# Estimates from a network trained on simulations for possibly hypothetical materials

C2H10As2O12S4Zn3 (C2/c, no. 15) by ML-r2SCAN+rVV10 → vibrational free energy (298 K) 121 meV/atom
Sb2AsSe2 (C2/m, no. 12) by ML-r2SCAN+rVV10 → vibrational free energy (298 K) -51 meV/atom
AgGaSiS4 (Pnma, no. 62) by ML-DFT (r2SCAN) → vibrational free energy (298 K) -4 meV/atom
Ca4CrV3O12 (calcium chromium vanadium oxide) (I4_1/a, no. 88) by ML-r2SCAN+U → vibrational free energy (298 K) 43 meV/atom